crystal & symmetry & case & method & remark & result \\
\hline
monoclinic K$_{4}$Gd$_{3}$ScS$_{8}$ & #12 & - & ML-r²SCAN+rVV10 & - & bulk elastic modulus 48.1 GPa \\
CdCoS2 & I-42d & (110) surface & ML-DFT-r2SCAN & - & N adsorption energy (r2SCAN) 2.00 eV \\
monoclinic Y$_{4}$Ga$_{2}$K & #11 & (011) surface & ML-DFT-r2SCAN & - & surface formation energy 0.71 J m-2 \\
tetragonal SrNi$_{2}$P$_{2}$ & #139 & neutral vacant P site, P-rich growth conditions & ML-DFT-r2SCAN & - & formation energy 2.26 eV \\
monoclinic Cs$_{3}$Pt$_{2}$Te$_{4}$ & #15 & - & ML-DFT-PBEsol & - & predicted band-gap energy 0.00 eV \\
monoclinic KBe$_{2}$B$_{3}$O$_{7}$ & #15 & - & ML-DFT-r2SCAN & - & hole effective mass 6.5 m_0 \\
R-3m Bi2Te2S(0001) on R3m BaTiO3(11-20) & - & - & ML-r²SCAN+rVV10 & this method failed a lab check & interface separation energy 0.32 J m-2 \\
rhombohedral In$_{2}$(CN$_{2}$)$_{3}$ & #167 & vacant N site & ML-DFT-HSE06 & further charges may be stable & (+/0) defect level above the top of the valence band 3.09 eV \\
triclinic At$_{2}$NpBr$_{4}$Au$_{2}$ & #1 & - & ML-r²SCAN+rVV10 & - & m$_{e}$* 18.4 m_0 \\
orthorhombic Ba$_{2}$NbN$_{3}$ & #64 & (001) surface, from the bulk band edges & ML-DFT-r2SCAN & - & E$_{vac}$ − E$_{VBM}$ 3.95 eV \\
cubic NiSiP & #198 & - & ML-DFT-r2SCAN & - & predicted band-gap energy 0.00 eV \\
tetragonal NbMnAu$_{2}$ & #123 & - & ML-DFT-PBEsol & - & bulk elastic modulus 169 GPa \\
Fe-B-Co metallic glass (25 at.% B and 24 at.% Co, balance Fe) & - & - & ML-DFT-r2SCAN & a learned potential made the glass; the modulus is about 15% above a fully relaxed glass's & elastic modulus 190 GPa \\
amorphous indium tin tungsten oxide (In$_{0.51}$Sn$_{0.35}$W$_{0.14}$O$_{1.885}$) & - & - & ML-r²SCAN+rVV10 & a learned potential made the glass & elastic modulus 104 GPa \\
tetragonal Sn(110) on top of orthorhombic ZnSiN$_{2}$(010) & - & - & ML-r²SCAN+rVV10 with HSE06 band edges & this method failed a lab check & Schottky barrier height for electrons 2.26 eV \\
amorphous Tm0.8Tb0.2O1.5 on InGaAs2 & - & - & ML-r²SCAN with hybrid band edges, after melting in r²SCAN & this method failed a lab check; 4f levels left out & conduction band offset (barrier for electrons) 2.58 eV \\
triclinic MnHf$_{15}$O$_{32}$ & #1 & - & ML-DFT-r2SCAN & without LO-TO splitting & highest Γ-point phonon frequency 780 1/cm \\
orthorhombic CeCdTe$_{3}$ & #62 & - & ML-r²SCAN+U and PBEsol+U & - & ε$_{∞}$ 15.1 \\
β-Al0.75Ga1.25O3/β-Al1.5Ga0.5O3 on β-Ga2O3(010) & - & - & an ML model of a dielectric-dependent hybrid with spin–orbit coupling & this method failed a lab check & valence-band edge of the first layer above that of the second layer 0.15 eV \\
film of orthorhombic BaB$_{2}$Se$_{6}$(001) on orthorhombic MoO$_{3}$(100), fit 2 & - & - & ML-r²SCAN+rVV10 with HSE06 band edges & - & valence-band edge of the film above that of the substrate 2.71 eV \\
monoclinic BO$_{2}$ & #14 & vacant B site & ML-r²SCAN+rVV10 with HSE06 band edges & further charges may be stable & (+/0) defect level above the top of the valence band 1.36 eV \\
Si0.46875Ge0.53125/Ge on Si(110) & - & - & ML-HSE06 with spin–orbit coupling & this method failed a lab check & valence-band edge of the first layer above that of the second layer -0.52 eV \\
a-HfZrGeSiON (28.1 at.% Hf, 5 at.% Zr, 3.1 at.% Ge, 2.3 at.% Si, 30.8 at.% O and 30.8 at.% N) & - & - & ML-DFT-r2SCAN & a learned potential made the glass & static relative permittivity 23.4 \\
tetragonal Cu$_{2}$GaBS$_{4}$ & #82 & Sm substitutional on Cu, at the allowed chemical potentials that minimize its formation energy & ML-r²SCAN with HSE06 band edges & further charges may be stable & formation energy with the Fermi level at midgap 4.72 eV \\